Surrogate-model predictions for possibly hypothetical materials.

| Crystal | Space group | Theory | Remark | Estimated E_gap [eV] |
|---|---|---|---|---|
| ScZrRuH₆ | F4̄3m | ML-HSE06 | - | 0.00 |
| RbScMo₂O₈ | P3̄m1 | ML-HSE06 | - | 5.23 |
| Tb₂Y₂C₃ | Cmmm | ML-HSE06 | 4f levels left out | 0.00 |
| Rb₂HfCl₆ | P2₁/c | ML-HSE06 | - | 5.57 |
| Pd₂Ti₃Pu(AsO₄)₆ | P1 | ML-HSE06 | - | 2.21 |
| Ca3GeSe2O2 | P-1 | ML-G0W0 with spin-orbit coupling | - | 2.74 |
| CH5NInZn | Pbca | ML-HSE06 | - | 3.19 |
| Ti₂Cu₈NO₄ | Ama2 | ML-HSE06 | - | 0.00 |
| Cu₄V₆WTcO₂₄ | P2₁/c | ML-HSE06 | - | 2.13 |
| BaV3ZnAgPb2O12 | P-1 | ML-HSE06 | - | 3.97 |
| Cs₁₅RbSn₈Br₁₂Cl₃₆ | Pmm2 | ML-HSE06 | - | 3.22 |
| NaBa₂AcSe₄ | P2/m | ML-HSE06 | - | 2.66 |
| Ba₂CoNi₂RhAu₂ | P1 | ML-HSE06 | - | 0.00 |
| K2LaAcO4 | P2/m | ML-HSE06 | - | 4.62 |
| CsYMnSe₃ | Cmcm | ML-HSE06 | - | 2.98 |
| Sr₂AuInO₄ | P4/mmm | ML-G0W0 with spin-orbit coupling | - | 3.21 |
| Ag₂HgSnSeS₃ | Cm | ML-HSE06+D3 | - | 0.87 |
| Sr₂GaAsO | P2₁/m | ML-HSE06 | - | 0.59 |
| Ba₂CeMnO₅ | P2₁/c | ML-HSE06 | - | 2.60 |
| BaSr₂Hf₂O₇ | Cmcm | ML-evGW0 | - | 6.24 |
| α-BiF₃ | - | ML-HSE06 | - | 5.84 |
| BaV2O5 | Pmmn | ML-HSE06 | - | 3.27 |
| Sc₆GeP₂Se₃ | C2/m | ML-HSE06 | - | 0.00 |
| Zr₂NiAu₂ | C2/m | ML-HSE06 | - | 0.00 |
| MgCuGa₂Al₂Te₂Se₆ | C2 | ML-HSE06 | - | 0.04 |
| ScAgSe2 | P3m1 | ML-HSE06 | - | 2.02 |
| Ba₄Y₆O₁₃ | Iba2 | ML-DD-r2SCANH with spin-orbit coupling | - | 5.07 |
| Tl₅MnSe₆ | C2/m | ML-HSE06 | - | 0.00 |
| CaGe₃O₄ | Cmce | an ML model of an optimally tuned hybrid with spin-orbit coupling | - | 3.20 |
| LaCu₃O₆ | I4₁/a | ML-HSE06 | - | 2.12 |
| Li₄CuTeO₆ | C2 | ML-HSE06 | - | 3.84 |
| Cr2O | P-3m1 | ML-HSE06 | - | 0.00 |